Machine-learning estimates for possibly hypothetical materials (not simulated directly)

tetragonal TaPdNi6 (P4/mmm, no. 123) by ML-DFT-r2SCAN → shear modulus 92 GPa
orthorhombic Pt2CoGa3 (Cmcm, no. 63) by ML-DFT-r2SCAN → shear modulus 55 GPa
monoclinic MgZn3Ga7FeSi13O42 (P2, no. 3) by ML-DFT-PBEsol → shear modulus 69 GPa
triclinic SrCo2O4 (P-1, no. 2) by ML-r2SCAN+U → shear modulus 62 GPa
ScInSi6TeS (R-3) by ML-r2SCAN+rVV10 → shear modulus 30 GPa
Pd2InBa5 (Immm) by ML-DFT-r2SCAN → shear modulus 9 GPa
orthorhombic Sr6Li9Bi7Sb6Se30 (Pnnm, no. 58) by ML-DFT-r2SCAN → shear modulus 19 GPa
trigonal PtTi4Te8 (P-3m1, no. 164) by ML-DFT-r2SCAN → shear modulus 28 GPa
cubic PtIn7 (Fm-3m, no. 225) by ML-DFT-r2SCAN → shear modulus 10 GPa
tetragonal Ba(OH)Br·2H2O (P4/nmm, no. 129) by ML-DFT-r2SCAN → shear modulus 14 GPa
cubic Ti3WP2N (Fd-3m, no. 227) by ML-DFT-r2SCAN → shear modulus 121 GPa
hexagonal Sc5Sb3 (P6_3/mcm, no. 193) by ML-r2SCAN+rVV10 → shear modulus 48 GPa